compound	space group	system	functional	remark	result
HgMnTe3O12	P2/c	neutral O vacancy, O-rich	ML-r2SCAN meta-GGA	-	E_form 1.49 eV
orthorhombic RbTaNb12O33	Pmmm, orthorhombic	-	ML-r2SCAN meta-GGA	without LO-TO splitting	highest phonon wavenumber at q = 0 (without LO–TO splitting) 992 cm-1
Ga25Ba14Si21Te40 glass (at.%)	-	-	ML-r²SCAN+rVV10	a learned potential made the glass	E_form -0.47 eV/atom
orthorhombic BaLa2ZnPt2	Pnma, orthorhombic	-	ML-r²SCAN+rVV10	-	ΔHf -0.86 eV/atom
ThOSe(001) (P4/nmm) covered by SnTe(110) (Fm-3m), coincidence cell 2	-	-	ML-r²SCAN+rVV10 with HSE06 band edges	-	Ev(SnTe) - Ev(ThOSe) 1.56 eV
ScSn4Se8	R-3m	neutral Sn vacancy, Sn-rich	ML-r2SCAN meta-GGA	-	E_form 1.10 eV
monoclinic Rb2CaCo2O4	C2/m, monoclinic	-	ML-r2SCAN meta-GGA	-	electron band mass 2.76 m₀
tetragonal Pt4Zn3In	I4/mmm, tetragonal	(112) surface plane	ML-r2SCAN meta-GGA	-	WF 4.61 eV
NbPt electrode on amorphous HfO2, interfacial oxygen 2 nm⁻²	-	-	ML-r2SCAN meta-GGA	a learned potential made the glass	unrelaxed Wad 3.44 J/m2
TiBi7	I4/mmm	(001) surface	ML-r2SCAN meta-GGA	-	WF 3.92 eV
tetragonal MgSnP2	I-42d, tetragonal	Mg vacancy (V_Mg)	ML-r²SCAN with HSE06 band edges	further charges may be stable	transition level ε(0/1+) measured from the VBM 0.82 eV
InB2Sb3	Cc	Zn on In's site, in the growth that favours it most	ML-r²SCAN+rVV10 with HSE06 band edges	further charges may be stable	E_form (EF at midgap) -0.25 eV